Surrogate-model predictions

According to ML-estimated hybrid DFT (HSE06), the arsenic–vacancy complex (As(Hf)–Va(O)) in monoclinic hafnia (remark: shallow levels aren't counted) has a (-2/-3) charge transition level below the CBM of 0.9 eV.
At the ML-hybrid DFT (HSE06) level, Sc on Si's site next to interstitial H in 4H-SiC (space group P63mc) shows an E_bind (isolated defects minus complex) for neutral defects of 3.55 eV.